Cs3TlF4 (space group Amm2)
functional: ML-DFT (r2SCAN)
E_form: -2.6 eV/atom